Machine-learning estimates, not calculations

Crystal & Symmetry & System & Method & Result \\
\hline
4H-SiC & - & complex of As on the Si site and Sn on the C site & surrogate DFT-HSE06 & binding energy of the complex for ($\mathrm{As_{Si}}$-$\mathrm{Sn_{C}}$)$^{+2}$ formed from $\mathrm{As_{Si}}^{+1}$ + $\mathrm{Sn_{C}}^{+1}$ (positive if bound) -0.27 eV \\
monoclinic ZrO2 & P21/c & C on Zr's site next to Nb on Zr's site & estimated DFT-HSE06 & binding energy of the complex for neutral pair from neutral constituents (positive if bound) 0.31 eV \\